HfTaFeRu in No. 99 | ML-r²SCAN | ħω_p 4.06 eV
CaYPd4Al2 in No. 187 | ML-r²SCAN | ħω_p 5.38 eV
Ti5Pt2Bi in No. 140 | ML-r²SCAN | ħω_p 1.99 eV
AcYCaMg in No. 12 | ML-r²SCAN | ħω_p 2.07 eV
BaZn7AgSe in No. 47 | ML-r²SCAN | ħω_p 4.42 eV
MnH6Ni2 in C2/m | ML-r²SCAN | ħω_p 2.90 eV
Zr9Pt11 in Pmm2 | ML-r²SCAN | ħω_p 3.00 eV
HfZrNi2 in P4/mmm | ML-r²SCAN | ħω_p 5.10 eV